# Values estimated by a neural network for real and hypothetical materials

1. Na3AgY4HgF18(01-11) in P3, No. 143: ML-r2SCAN surface formation energy 0.61 J/m²